Estimated by a model fitted to DFT

triclinic CaGe2O5(010) with a monoclinic Ta2Te3(20-1) overlayer by surrogate r²SCAN+rVV10 (remark: this method failed a lab check: work of separation) -> ideal work of separation 0.31 J/m2
Zr(0001)/corundum-type In2O3(01−12) interface by surrogate r²SCAN+rVV10 (remark: this method failed a lab check: a work of adhesion's change between two substrates) -> ideal work of separation 4.64 J/m2
tetragonal Nb5Ge3(211) with a monoclinic TaSb2(20-1) overlayer by surrogate r²SCAN+rVV10 -> ideal work of separation 2.2 J/m2
tetragonal SnO2(110) with a TiSi2(021) [Cmcm] overlayer by surrogate r²SCAN+rVV10 (remark: this method failed a lab check: work of separation) -> ideal work of separation 1.67 J/m2
α-W(110) with a body-centered cubic Mo(100) overlayer by surrogate r²SCAN+rVV10 -> ideal work of separation 5.66 J/m2
cubic GeTe(100) with a trigonal Hf2N2S(0001) overlayer by surrogate r²SCAN+rVV10 -> ideal work of separation 0.52 J/m2
cubic LuNiSb(100) with a NaCl-type InTe(100) overlayer by surrogate r²SCAN+rVV10 (remark: this method failed a lab check: work of separation) -> ideal work of separation 1.71 J/m2
TiAl3-type NbGa3(112) with a hexagonal close-packed Lu(10-10) overlayer by surrogate r²SCAN+rVV10 -> ideal work of separation 3.07 J/m2